A fitted model's guesses for real and hypothetical materials.

1. BaHI(001) with a HfN(100) overlayer: ML-r2SCAN+rVV10 (remark: this method failed a lab check) W_sep 0.4 J m-2
2. PtGe2(110) with a Cu2CdSnS4(001) overlayer: ML-r2SCAN+rVV10 (remark: this method failed a lab check) W_sep 0.9 J m-2
3. Pm-3m Ni3Ge(111) on Fm-3m ZrO2(111): ML-r2SCAN+rVV10 (remark: this method failed a lab check) W_sep 1.2 J m-2
4. Sb2Te3(0001) with a CdBr2(0001) [4H polytype] overlayer: ML-r2SCAN+rVV10 (remark: this method failed a lab check) W_sep 0.2 J m-2
5. cubic GeTe(110) with a FeAs2(010) overlayer: ML-r2SCAN+rVV10 (remark: this method failed a lab check) W_sep 1.0 J m-2
6. CdO(100) with a Co2MnSn(100) overlayer, coincidence cell 2: ML-r2SCAN+rVV10 (remark: this method failed a lab check) W_sep 2.2 J m-2
7. cubic C(111) with a BaSiO3(001) overlayer: ML-r2SCAN+rVV10 (remark: this method failed a lab check) W_sep 1.6 J m-2
8. Fddd TiGe2(111) on Fm-3m Au(111): ML-r2SCAN+rVV10 (remark: this method failed a lab check) W_sep 1.9 J m-2